These calculated values have been blurred a little, so none is exact.

For a nearest-neighbor Mg_B–Va_B pair in h-boron nitride (remark: Mg_B–v_B(+1) can rearrange into a lower defect; Mg_B–v_B(0) can rearrange into a lower defect; Mg_B–v_B(0) has rearranged away from the named sites; Mg_B–v_B can rearrange into a lower defect), we find the approximate PBE0 charge-state transition level (1+/0) referenced to the VBM to be about 1.11 eV.
The approximate PBE0 data give the metastable charge-state transition level (4+/3+) referenced to the VBM for a nearest-neighbor C_O–Hf_Ga pair in beta-gallia (C2/m, #12) (remark: the host may rearrange around C_O–Hf_Ga(+3)) as 2.23 eV.
For diffusion of the Zn_La-Va_La complex in hexagonal lanthanum(III) oxide (4- charge state) (remark: The guest and the vacancy have formal charges of one sign, so they may repel, and be kept together only by the definition), the highest transition state energy for dopant hopping expected from approximate DFT-HSE06 is about 1.4 eV.
[approximate DFT-r2SCAN] The E_seg (relative to bulk Si₀.₇₅Ge₀.₂₅) for H in an interfacial interstitial site of the Si-on-Si₀.₇₅Ge₀.₂₅(001) heterostructure (0.83×10¹⁴/cm²) (remark: the alloy is an ordered stand-in) is about 0.0 eV.
Modelling a vacancy of O next to a vacancy of O in ZrSiO4 (I41/amd) with approximate DFT-HSE06, one finds that the pairing energy (neutral pair from neutral constituents, positive if bound) is 0.29 eV.
Note on the In₀.₀₆₂₅Al₀.₇₅Ga₀.₁₈₇₅N/GaN heterojunction (substrate: GaN(0001)) (remark: this method failed a lab check: barrier for holes): ΔE_v (In₀.₀₆₂₅Al₀.₇₅Ga₀.₁₈₇₅N relative to GaN) with approximate HSE06 with spin–orbit coupling is about -0.39 eV.
At the approximate HSE06 with spin–orbit coupling level, the ΔE_v (GaSb relative to In₀.₂₅Al₀.₇₅P₀.₄₃₇₅Sb₀.₅₆₂₅) for the GaSb/In₀.₂₅Al₀.₇₅P₀.₄₃₇₅Sb₀.₅₆₂₅ heterojunction (substrate: GaSb(110)) is 0.48 eV.
As for interstitial F at the Al₀.₂₅Ga₀.₇₅N/GaN(0001) interface (2.85×10¹⁴/cm²), the E_seg (relative to bulk GaN) with approximate DFT-HSE06 comes out at -0.13 eV.
For the metastable charge-state transition level (2+/1+) referenced to the VBM for a nearest-neighbor Cl_Te–Va_Te pair in cadmium(II) telluride (remark: the host may rearrange around Cl_Te–v_Te(+1)), the approximate DFT-HSE06 value is -0.03 eV.
Applied to Ti alloyed with Na (T = 800 K), approximate DFT-r2SCAN gives the ΔE_seg (deepest site) as about -0.31 eV.
Note on a nearest-neighbor Mg_Si–Zr_Si pair in alpha-quartz silicon dioxide (remark: Mg_Si–Zr_Si(0) has rearranged away from the named sites; the host may rearrange around Mg_Si–Zr_Si(0); the host may rearrange around Mg_Si(0)): pairing energy (neutral pair from neutral constituents, positive if bound) with approximate DFT-HSE06 is about 1.57 eV.
